Estimated by a model fitted to DFT

formula, functional, remark, work of separation [J/m^2]
P63/mmc BaAgSb(0001) on top of R-3m B(10-11), ML-predicted r2SCAN+rVV10, -, 0.8
P6/mmm LaGa2(10-12) on Fm-3m LaP(100), ML-predicted r2SCAN+rVV10, this method failed a lab check: work of separation, 1.4
Im-3m Nb(100) on top of Fmmm Rb2P3(001), ML-predicted r2SCAN+rVV10, this method failed a lab check: work of separation, 0.4
I41md NbP(103) on top of P63/mmc Nb2AlC(10-10), ML-predicted r2SCAN+rVV10, -, 2.2
R-3m Ti8C5(01-12) on top of Pm-3m NbO(100), ML-predicted r2SCAN+rVV10, -, 5
I4/mmm TaNi2(001) on Pa-3 MgSe2(110), ML-predicted r2SCAN+rVV10, this method failed a lab check: work of separation, 2.7
Fm-3m Cu(111) on top of R3m GeTe(11-20), ML-predicted r2SCAN+rVV10, this method failed a lab check: work of separation, 1.6
Pmc21 AlInN2(100) [wurtzite (11-20)] on top of P-4m2 Si3Ge(110) [diamond structure (100)], ML-predicted r2SCAN+rVV10, -, 2.3
Ni(001) on KCl(110), ML-predicted r2SCAN+rVV10, this method failed a lab check: a work of adhesion's change between two substrates, 0.6
CuZn(110) on ε-TaN-structured TaN(11−20), ML-predicted r2SCAN+rVV10, "this method has passed no lab check, and failed one on pairs that react", 1.9
Al(111) on LiNbO3(11−20), ML-predicted r2SCAN+rVV10, this method failed a lab check: a work of adhesion's change between two substrates, 1.3
Im-3m Nb(111) on top of F-43m InP(110), ML-predicted r2SCAN+rVV10, this method failed a lab check: work of separation, 3.2
P63/mmc ZrNi3(0001) on top of Pm-3m VIr3(111), ML-predicted r2SCAN+rVV10, -, 5.7
Pm-3m TiRu(100) on top of P63/mmc BN(0001), ML-predicted r2SCAN+rVV10, this method failed a lab check: work of separation, 1.3
Fm-3m TaC(100) on I41/amd ZrSiO4(110), ML-predicted r2SCAN+rVV10, this method failed a lab check: work of separation, 1.1
Fm-3m AgBr(100) on top of Pnma SrHfO3(101), ML-predicted r2SCAN+rVV10, -, 1
Pmmn CuTe(001) on top of I4/mcm Cr5B3(112), ML-predicted r2SCAN+rVV10, -, 2.3
I4/mcm Ta2Si(101) on I4/mmm WSi2(110), ML-predicted r2SCAN+rVV10, -, 4.1
P41212 TeO2(100) on top of Pnma InSbS3(001), ML-predicted r2SCAN+rVV10, -, 0.2
Fm-3m Co(110) on top of P-3m1 Sb2Te(0001), ML-predicted r2SCAN+rVV10, -, 2.1
R-3m KTbS2(10-14) on Pnma LaYO3(001), ML-predicted r2SCAN+rVV10, -, 1
P42/mnm MoO2(001) on Fmmm Cs2P3(001), ML-predicted r2SCAN+rVV10, this method failed a lab check: work of separation, 0.4
Pm-3m ScAl3(100) on top of P-4m2 AlInAs2(001) [zincblende (100)], ML-predicted r2SCAN+rVV10, this method failed a lab check: work of separation, 1.6
Fm-3m Rh(110) on top of P-6m2 WC(11-20), ML-predicted r2SCAN+rVV10, -, 4.8